Approximate values from a learned model for real and hypothetical materials (not simulated directly):

At the ML-HSE06 hybrid DFT level, N_Ge in BaCu₂GeSe₄ (P3₁21) (remark: further charges may be stable) shows a transition level above valence band (+1/0) of 0.53 eV.
According to ML-r2SCAN+rVV10 with HSE06 band edges, In on Cu's site in InCuO2 (P21/m) (remark: further charges may be stable) has a transition level above valence band (+1/0) of 1.24 eV.
According to ML-HSE06 hybrid DFT, V on Cd's site in Cd3BeSe4 (P-43m) (remark: further charges may be stable) has a transition level above valence band (+1/0) of 1.28 eV.
At the ML-HSE06 hybrid DFT level, Sr_Ag in Ag₃NbS₄ (P4̄3m) (remark: further charges may be stable) shows a transition level above valence band (+1/0) of 1.71 eV.
According to ML-r2SCAN with HSE06 band edges, Sn_In in ordered CuIn₀.₅Ga₀.₅S₂ (I4̄) (remark: further charges may be stable) has a transition level above valence band (+1/0) of 1.31 eV.
At the ML-HSE06 hybrid DFT level, I_S in Ag₂CdGeS₄ (I4̄) (remark: further charges may be stable) shows a transition level above valence band (+1/0) of 1.71 eV.
At the ML-r2SCAN with HSE06 band edges level, Zn_Se in Mg₂Al₂Zn₁₀Se₁₅ (P3m1) (remark: further charges may be stable) shows a transition level above valence band (+1/0) of 1.31 eV.
At the ML-HSE06 hybrid DFT level, F vacancy in LaPoF (P63/mmc) (remark: further charges may be stable) shows a transition level above valence band (+1/0) of 1.22 eV.
At the ML-r2SCAN with HSE06 band edges level, V on Al's site in Al2SiO5 (P-1) (remark: further charges may be stable) shows a transition level above valence band (+1/0) of 2.58 eV.
At the ML-r2SCAN+rVV10 with HSE06 band edges level, S on Bi's site in Bi2TeS2 (R3m) (remark: further charges may be stable) shows a transition level above valence band (+1/0) of 0.63 eV.
At the ML-HSE06 hybrid DFT level, Si_In in InY₃P₄ (R3̄) (remark: further charges may be stable) shows a transition level above valence band (+1/0) of 0.77 eV.
At the ML-r2SCAN with HSE06 band edges level, Vac_O in Sr₃Y₂Si₆O₁₈ (R3̄m) (remark: further charges may be stable) shows a transition level above valence band (+1/0) of 3.42 eV.